Machine-learning estimates, not calculations

According to estimated HSE06, the Be_Al-H_i pair in α-Al2O3 has a complex binding energy with E_F at the conduction band's bottom of -0.3 eV.
At the ML-estimated HSE06 level, a Ni_i interstitial beside an Ag atom occupying a Si site in silicon shows a binding energy of the complex formed via Ag_Si(+1) + Ni_i(0) → Ag_Si–Ni_i(+1) of 0.84 eV.
At the surrogate HSE06 level, a single Co interstitial as a nearest neighbour of Cl on the Ge sublattice in diamond-cubic Ge shows a binding energy (positive if they attract) (Cl_Ge(-1) + Co_i(+1) → Cl_Ge–Co_i(0)) of 1.24 eV.
According to ML-HSE06, a complex of substitutional beryllium on the hafnium sublattice and carbon at an oxygen site in monoclinic HfO2 (P21/c) has a binding energy for Be_Hf(-2) + C_O(+6) → Be_Hf–C_O(+4) of 5.16 eV.
At the estimated HSE06 level, the first-neighbour pair formed by the Ga vacancy and a single Re atom replacing Ga in monoclinic Ga2O3 shows a neutral complex dissociation energy of 5.65 eV.
According to ML-HSE06, a complex of Hf at an In site and an extra, interstitial Be atom in InGaZnO4 (P2/m) (an ordered alloy) has a complex binding energy with E_F at the valence band's top of -0.54 eV.
At the estimated HSE06 level, C on the O site next to a Ta_Zr substitution in Hf0.5Zr0.5O2 in hafnia's polar orthorhombic form, with Hf and Zr in alternate (001) planes shows a stabilization energy of the pair in C_O(+6) + Ta_Zr(+1) → C_O–Ta_Zr(+7) of -0.55 eV.
According to ML-HSE06, Al on Si's site next to In on Hf's site in hafnon, HfSiO4 has a complex binding energy for total charge +1 of 0.56 eV.
According to estimated HSE06, a complex of a vacancy on the Ga site and a N interstitial in wurtzite GaN has a binding energy for v_Ga(+1) + N_i(+1) → v_Ga–N_i(+2) of 3.9 eV.
At the surrogate HSE06 level, a complex of Ti occupying one Si site and the Ti_Si substitutional defect at nearest-neighbour separation in 4H-SiC shows a pair binding energy for a Fermi level at the valence band's top of 0.11 eV.
At the ML-predicted HSE06 level, Al on Si's site next to N on O's site in α-quartz SiO2 shows a pair binding energy at total charge +3 of 3.19 eV.
At the ML-HSE06 level, an O_S substitution beside substitutional nitrogen on the sulfur sublattice in zinc-blende ZnS (F-43m) shows a neutral-state association energy of 0.43 eV.
At the surrogate HSE06 level, the Sn_Al-K_i complex in wurtzite AlN (P63mc) shows a binding energy when E_F lies at the conduction band's bottom of 1.15 eV.
At the ML-predicted HSE06 level, As on Ga's site next to Nb on Ga's site in zinc-blende GaAs (F-43m) shows a binding energy of the pair in charge state +1 of 0.27 eV.
According to ML-estimated HSE06, a single C interstitial paired with an empty Sn lattice site at nearest-neighbour distance in litharge-type SnO has a binding energy of the neutral pair of 3.86 eV.
According to ML-estimated HSE06, a N atom at an interstitial site beside N on the C site in C (Fd-3m) has a binding energy in the neutral charge state of 4.24 eV.